Surrogate-model predictions

When a complex of a Ni interstitial defect and vanadium on the Si site in 4H-SiC is calculated with ML-HSE06, the binding energy of the complex (energy released on pairing) for vanadium(Si)⁻ + Niᵢ⁰ → (vanadium(Si)-Niᵢ)⁻ is 0.72 eV.

We ran ML-HSE06 on a complex of Na on the Al site and As on the O site in theta-Al₂O₃ and found that its binding energy of the complex (energy released on pairing) for As(O)⁺ + Na(Al)²⁻ → (As(O)-Na(Al))⁻ is 1.86 eV.

We ran surrogate HSE06 on Cl on O's site next to Nb on Zn's site in wurtzite ZnO in P63mc and found that its binding energy of the complex (energy released on pairing) for E_F at the VBM is -1.56 eV.

We ran ML-estimated HSE06 on a complex of In on the Al site and C on the Al site in wurtzite AlN in P6₃mc and found that its binding energy of the complex (energy released on pairing) for C(Al)⁻ + In(Al)⁰ → (C(Al)-In(Al))⁻ is 0.48 eV.

We ran ML-predicted HSE06 on a complex of a vacancy on the N sublattice and Li on the B site in h-BN and found that its binding energy of the complex (energy released on pairing) for Li(B)⁰ + V(N)⁺ → (Li(B)-V(N))⁺ is 3.75 eV.

We ran estimated HSE06 on a complex of a Cu interstitial defect and N on the O site in α-quartz SiO₂ in P3₂21 and found that its binding energy of the complex (energy released on pairing) for E_F at midgap is 2.01 eV.

When a complex of a Li interstitial defect and W on the Hf site in monoclinic HfO₂ in P2₁/c is calculated with estimated HSE06, the binding energy of the complex (energy released on pairing) for W(Hf)⁻ + Liᵢ⁺ → (W(Hf)-Liᵢ)⁰ is 0.55 eV.

We ran surrogate HSE06 on As on Ga's site next to W on Ga's site in wurtzite GaN in P63mc and found that its binding energy of the complex (energy released on pairing) for E_F at the CBM is 0.71 eV.

When a complex of a F interstitial defect and substitutional Na in cubic diamond (C) is calculated with ML-estimated HSE06, the binding energy of the complex (energy released on pairing) for Na(C)²⁻ + Fᵢ⁻ → (Na(C)-Fᵢ)³⁻ is 0.46 eV.

When a complex of Ti on the In site and Ti on the In site in zinc-blende InP is calculated with ML-HSE06, the binding energy of the complex (energy released on pairing) for E_F at the CBM is 0.13 eV.

We ran ML-predicted HSE06 on a complex of a Cu interstitial defect and a Co interstitial defect in c-In₂O₃ and found that its binding energy of the complex (energy released on pairing) for E_F at midgap is -0.62 eV.

We ran ML-predicted HSE06 on P on Ti's site next to Si on Ti's site in rutile TiO2 in P42/mnm and found that its binding energy of the complex (energy released on pairing) for Fermi level at the host's own trapped hole's level is 0.25 eV.

When a complex of a Ni interstitial defect and a Co interstitial defect in diamond cubic Si is calculated with ML-estimated HSE06, the binding energy of the complex (energy released on pairing) for Coᵢ⁰ + Niᵢ⁰ → (Coᵢ-Niᵢ)⁰ is 0.18 eV.

When Zr on Hf's site next to a vacancy of Si in HfSiO4 in I41/amd is calculated with ML-estimated HSE06, the binding energy of the complex (energy released on pairing) for Zr(Hf)⁰ + V(Si)⁻ → (Zr(Hf)-V(Si))⁻ is 0.38 eV.

We ran estimated HSE06 on a complex of Ta on the Hf site and Sc on the Zr site in monoclinic Hf1 O4 Zr1 in Pc (ordered alloy) and found that its binding energy of the complex (energy released on pairing) for Sc(Zr)⁻ + Ta(Hf)⁺ → (Sc(Zr)-Ta(Hf))⁰ is 0.25 eV.

We ran estimated HSE06 on In on Ga's site next to interstitial Mn in beta-Ga2O3 in C2/m and found that its binding energy of the complex (energy released on pairing) for neutral defects is 0.06 eV.

When As on Ga's site next to Ge on Ga's site in zinc-blende GaAs in F-43m is calculated with ML-HSE06, the binding energy of the complex (energy released on pairing) for As(Ga)⁰ + Ge(Ga)⁺ → (As(Ga)-Ge(Ga))⁺ is 0.08 eV.

We ran ML-estimated HSE06 on Be on Ga's site next to C on P's site in zinc-blende GaP in F-43m and found that its binding energy of the complex (energy released on pairing) for Be(Ga)⁻ + C(P)⁻ + 3 h⁺ → (Be(Ga)-C(P))⁺ is -0.38 eV.

When a complex of a K interstitial defect and Ti on the W site in 2H-WS₂ in P6₃/mmc is calculated with ML-predicted HSE06, the binding energy of the complex (energy released on pairing) for E_F at midgap is 1.01 eV.

When B on Mo's site next to Cl on S's site in 2H-MoS2 in P63/mmc is calculated with ML-predicted HSE06, the binding energy of the complex (energy released on pairing) for neutral defects is 1.85 eV.